{"compound": "TiN(001) on ZnAl2O4(001) (spinel structure)", "method": "ML-r²SCAN+rVV10 with HSE06 band edges", "Schottky barrier Φn [eV]": 1.4}
{"compound": "Cmcm SnSe(010) on I4/mmm Bi2O2Se(103)", "method": "ML-r²SCAN+rVV10", "remark": "this method failed a lab check", "separation work [J m-2]": 0.6}
{"compound": "HgPd5Te", "space_group": "P4/mmm", "method": "ML-r²SCAN+rVV10", "predicted bandgap [eV]": 0.0}
{"compound": "Si0.9375Ge0.03125Sn0.03125/In0.0625Ga0.9375As0.875P0.125 on InP(110)", "method": "ML-HSE06 + spin-orbit coupling", "remark": "this method failed a lab check", "band offset VBM(first layer) − VBM(second layer) [eV]": 0.0}
{"compound": "Nb3Ni3Rh2", "space_group": "Pmmm", "method": "ML-DFT-r2SCAN", "predicted bandgap [eV]": 0.0}
{"compound": "GaS2", "space_group": "P-1", "method": "ML-DFT-r2SCAN", "modulus of rigidity (G) [GPa]": 12}
{"compound": "amorphous germanium-arsenic-selenium (13 at.% Ge, 17 at.% As and 70 at.% Se)", "method": "ML-DFT-r2SCAN", "remark": "a learned potential made the glass", "low-frequency dielectric constant": 9}
{"compound": "1L PtSe2 on a Re(0001) electrode", "method": "ML-r²SCAN+rVV10", "unrelaxed work of adhesion [J m-2]": 1.7}
{"compound": "interface of Hg0.125Zn0.875S0.5Te0.5 with CdSe grown on InP(001)", "method": "ML-HSE06 + spin-orbit coupling", "remark": "this method failed a lab check", "band offset VBM(first layer) − VBM(second layer) [eV]": 0.4}
{"compound": "(10-1)-oriented CsHO4SiSr surface", "space_group": "P21", "method": "ML-DFT-r2SCAN", "ionization potential [eV]": 4.3}
{"compound": "GaO6Sr2V", "space_group": "P-1", "method": "ML-DFT-HSE06", "predicted bandgap [eV]": 3.5}
{"compound": "CrGeZr", "space_group": "P4/nmm", "method": "ML-DFT-r2SCAN", "predicted bandgap [eV]": 0.0}